All results below come from a machine-learned surrogate that estimates what the named method would give; none is a calculation or measurement. Some random noise has been added.

At the ML-predicted HSE06 level, the defect-pair binding energy for HfZrO4 (Pc) containing interstitial Cu and substitutional Si on the O site as nearest neighbours (remark: all defects neutral) is 2.7 eV.
The short answer is that the ML-predicted HSE06 binding energy for the 1NN complex of Al on the B sublattice with an empty As lattice site in zinc-blende BAs (remark: all defects neutral) is 2.2 eV.
The ML-predicted HSE06 value of the binding energy (neutral pair relative to its separate neutral parts, positive if bound) for the W interstitial next to H on the O sublattice in zircon, ZrSiO4 is 2.7 eV.
ML-predicted HSE06 puts the complex binding energy (sum of the two neutral formation energies minus that of the neutral pair) for a complex of interstitial Ta and a vacancy on the Se sublattice at nearest-neighbour separation in ZnSe (F-43m) at 2.35 eV.
